Estimated by a model fitted to DFT

the Tl(0001)–Ta₂C(011̄2) interface was studied in ML-predicted r2SCAN+rVV10 (remark: this method has passed no lab check, and failed one on pairs that react), where its ideal work of separation equals 2.1 J m⁻².

Within ML-predicted r2SCAN+rVV10, Fm3̄m Rb₂PtCl₆(110) grown on Cmc2₁ HfGeTe₄(010) is found to have an ideal work of separation of 0.1 J m⁻².

Within ML-predicted r2SCAN+rVV10, Fm-3m HfO2(110) on I41/a HfGeO4(103) is found to have an ideal work of separation of 2.2 J m⁻².

Cmmm BiTi8O7(010) on Pm-3m LuMg(111) was studied in ML-predicted r2SCAN+rVV10, where its ideal work of separation equals 1.9 J m⁻².

Fm3̄m TbN(100) grown on P4/nmm LaOF(100) was studied in ML-predicted r2SCAN+rVV10, where its ideal work of separation equals 1 J m⁻².

P-6m2 ZrTe(11-20) on Fm-3m BaF2(111) was studied in ML-predicted r2SCAN+rVV10 (remark: this method failed a lab check: work of separation), where its ideal work of separation equals 0.8 J m⁻².

P6222 NbSi2(0001) on Cmcm HfGe2(021) was studied in ML-predicted r2SCAN+rVV10, where its ideal work of separation equals 2.3 J m⁻².

Within ML-predicted r2SCAN+rVV10, P2₁/m Ir₄Si₅(001) grown on Cmc2₁ Mg₂PN₃(100) (remark: this method failed a lab check: work of separation) is found to have an ideal work of separation of 1.9 J m⁻².